A fitted model's guesses for possibly hypothetical materials (not first-principles results).

With ML-DFT (r2SCAN), we obtain for the (111̄) surface of In₂Co₃Cu₉As (space group C2/m) a meta-GGA (r2SCAN) adsorption energy for *O of 0.3 eV. Calculations on the (110) surface of ZrCr4Sb4 (space group I4/m) with ML-RPBE yield an adsorption energy of atomic oxygen at the GGA-RPBE level of -0.2 eV. Calculations on the (112) surface of YRh4CuGa2 (space group P4/mmm) with ML-RPBE yield an adsorption energy of atomic nitrogen at the GGA-RPBE level of -0.2 eV. Calculations on the (11-20) surface of Zr2AlC (space group P63/mmc) with ML-RPBE yield an adsorption energy of atomic hydrogen at the GGA-RPBE level of -1.0 eV. Calculations on the (102) surface of WFe₂Ni₉ (space group P4/mmm) with an ML model of the study of adsorption in HSE06+D4 (starting from r2SCAN's structures) yield an energy of adsorption of chlorine from D4-corrected HSE06 of -2.1 eV. Calculations on the (101̄0) surface of Fe₁₁Ge₁₆Ru₁₁ (space group P3̄1m) with ML-RPBE yield a *CO adsorption energy ΔE from RPBE of -1.5 eV. Calculations on the (113) surface of Ti₄PdN₂ (space group Cmcm) with an ML model of the study of adsorption in HSE06+D4 (starting from r2SCAN's structures) yield an energy of adsorption of chlorine from D4-corrected HSE06 of -2.9 eV. With an ML model of the study of adsorption in HSE06+D4 (starting from r2SCAN's structures), we obtain for the (211) surface of Ag₃PSe₄ (space group P4̄3m) an energy of adsorption of fluorine from D4-corrected HSE06 of 0.0 eV. With ML-RPBE, we obtain for the (111) surface of V3Pt (space group Pm-3n) an adsorption energy of atomic nitrogen at the GGA-RPBE level of -2.3 eV. Calculations on the (001) surface of La4Al7Co10Rh (space group C2/m) with ML-RPBE yield an adsorption energy of atomic sulfur at the GGA-RPBE level of -2.5 eV. With an ML model of the study of adsorption in HSE06+D4 (starting from r2SCAN's structures), we obtain for the (010) surface of CsIr2B2 (space group Pmna) an energy of adsorption of sulfur from D4-corrected HSE06 of -1.1 eV. Calculations on the (001) surface of RbSn₄Ge₄ (space group I4mm) with ML-DFT (r2SCAN) yield a r²SCAN adsorption energy of H₂O of -0.6 eV. Calculations on the (100) surface of SrAl₂S₄ (space group Fd3̄m) with ML-RPBE yield a *HCOO adsorption energy ΔE from RPBE of -0.7 eV. Calculations on the (010) surface of Sr₃Lu₂Ge₅ (space group Cmcm) with ML-DFT (r2SCAN) yield a meta-GGA (r2SCAN) adsorption energy for *O of -1.0 eV. Calculations on the (213) surface of BaAu₂Ge₂ (space group I4/mmm) with ML-DFT (r2SCAN) yield a r²SCAN adsorption energy of H₂O of -0.6 eV. With ML-DFT (r2SCAN), we obtain for the (102) surface of Ta₃B (space group Pnma) a r²SCAN adsorption energy of OOH of 1.4 eV. With an ML model of the study of adsorption in HSE06 (starting from r2SCAN's structures), we obtain for the (001) surface of CaAg2SnTeSe3 (space group I-42m) a CO adsorption energy (HSE06) of -0.2 eV. Calculations on the (111) surface of Pt2NbIr (space group Fm-3m) with an ML model of the study of adsorption in HSE06 (starting from r2SCAN's structures) yield an adsorption energy E_ads of H at the HSE06 level of -0.7 eV. With ML-RPBE, we obtain for the (201) surface of Hf₂Co₂In (space group P4/mbm) an adsorption energy of atomic hydrogen at the GGA-RPBE level of -0.7 eV. Calculations on the (011) surface of SrCdO₂ (space group Pnma) with ML-RPBE yield a *CO adsorption energy ΔE from RPBE of -0.6 eV. Calculations on the (100) surface of Sr₃Lu₄O₉ (space group P2/m) with ML-RPBE yield a *COOH adsorption energy ΔE from RPBE of -0.2 eV. With ML-RPBE, we obtain for the (110) surface of Rh2Pd6ZnIn7 (space group Fd-3m) an adsorption energy of atomic oxygen at the GGA-RPBE level of 1.0 eV. Calculations on the (112̄1) surface of CaPdPb (space group P6̄2m) with ML-RPBE yield a *CO adsorption energy ΔE from RPBE of -0.8 eV. Calculations on the (100) surface of La₄CSb₂ (space group I4/mmm) with ML-RPBE yield an adsorption energy of atomic nitrogen at the GGA-RPBE level of -1.9 eV.